Surrogate-model predictions

When an α-Ga(111)/ζ-Fe2N-type W2C(101) stack is calculated with ML-predicted r²SCAN+rVV10, the work of separation is 3.45 J/m².

When a tetragonal BaSrTi2O6(110) [perovskite (100)]/cubic PtP2(100) stack is calculated with ML-predicted r²SCAN+rVV10, the work of separation is 1.51 J/m².